ML estimates for known or invented materials (not first-principles results)

| compound | space group | theory | min. plasma freq. [eV] |
|---|---|---|---|
| titanium tantalum vanadium carbide TiTa3V2C | Pmmn | ML-DFT (r2SCAN) | 2.26 |